Properties predicted by machine learning for real and hypothetical materials (not simulated directly):

Q: What does ML-r2SCAN meta-GGA give for Ba4Mg6Zn3Cd2O15 in #31?
A: The shear modulus is 48.5 GPa.

Task: estimate the ML-r2SCAN+rVV10 result for amorphous P2Se98 (remark: a learned potential made the glass).
Answer: Young's modulus 11.4 GPa

Q: What does ML-r2SCAN meta-GGA give for CuAu6Ga in #139?
A: The formation energy is -0.05 eV/atom.

Task: estimate the ML-HSE06 with spin-orbit coupling where it matters, averaged at 300 K, over all directions result for NaGa2SbS2 in #119.
Answer: mean hole mass in HSE06 0.41 mₑ